Estimated by a model fitted to DFT

When B on Si's site next to W on C's site in 4H-SiC (P63mc) is calculated with surrogate DFT-HSE06 (remark: shallow levels aren't counted), the trap level E_t − E_v (+/0) is 2.39 eV.
When interstitial F next to interstitial N in zinc-blende InP (F-43m) is calculated with estimated DFT-HSE06 (remark: shallow levels aren't counted), the trap level E_t − E_v (2+/0) is 0.04 eV.
When the Si_O–Na_i complex in o-HfO2 (Pca21, No. 29) is calculated with ML-predicted DFT-HSE06 (remark: shallow levels aren't counted), the trap level E_t − E_v (7+/5+) is 2.02 eV.
We ran ML-estimated DFT-HSE06 on the Be_Ge–Ga_Ge complex in zinc-blende SiGe (an ordered alloy) (remark: shallow levels aren't counted) and found that its trap level E_t − E_v (−/2−) is 0.19 eV.
We ran ML-DFT-HSE06 on Hf on Si's site next to interstitial K in beta-Si3N4 (P63/m) (remark: shallow levels aren't counted) and found that its trap level E_t − E_v (−/2−) is 5.67 eV.
When the I_O–Li_Zn complex in ZnO is calculated with ML-DFT-HSE06 (remark: shallow levels aren't counted), the trap level E_t − E_v (3+/2+) is 0.31 eV.
When Hf on Zr's site next to interstitial Cu in monoclinic ZrO2 (P21/c) is calculated with estimated DFT-HSE06 (remark: shallow levels aren't counted), the trap level E_t − E_v (2+/+) is 2.36 eV.
We ran ML-DFT-HSE06 on Ca on La's site next to interstitial Ni in rhombohedral LaAlO3 (R-3c) (remark: shallow levels aren't counted) and found that its trap level E_t − E_v (2+/+) is 1.3 eV.